Surrogate-model predictions

polar orthorhombic HfO2, Mo substituting for Hf paired with Sc on the Hf site; ML-estimated HSE06 (remark: shallow levels aren't counted); transition level for -5/-7 relative to the VBM: 6.05 eV